Machine-learning estimates, not calculations

{"compound": "4H-carborundum", "system": "nearest-neighbor Al_C–F_i pair", "method": "ML-estimated HSE06", "binding energy (positive if they attract) (Al_C(+1) + F_i(+1) → Al_C–F_i(+2)) [eV]": 1.99}
{"compound": "monoclinic hafnium dioxide", "system": "nearest-neighbor B_Hf–N_O pair", "method": "surrogate HSE06", "binding energy (positive if they attract) (between neutral defects) [eV]": 2.45}
{"compound": "monoclinic zirconium oxide", "system": "As_i migration, charge state +3", "method": "ML-predicted r²SCAN", "migration barrier [eV]": 3.07}
{"compound": "quartz (silicon dioxide)", "space_group": "P3221", "system": "nearest-neighbor Al_Si–Y_Si pair", "method": "surrogate HSE06", "binding energy (positive if they attract) (Al_Si(0) + Y_Si(0) → Al_Si–Y_Si(0)) [eV]": 1.17}
{"compound": "theta-Al2O3", "space_group": "C2/m", "system": "Al on O's site next to interstitial Na", "method": "ML-predicted HSE06", "remark": "shallow levels aren't counted", "transition level above valence band (+2/+1) [eV]": 3.57}
{"compound": "ordered Hf0.5Zr0.5O2", "space_group": "Pc", "system": "nearest-neighbor Be_Zr–Sc_Zr pair, ordered alloy phase", "method": "ML-predicted HSE06", "binding energy (positive if they attract) (Be_Zr(0) + Sc_Zr(-1) → Be_Zr–Sc_Zr(-1)) [eV]": 0.82}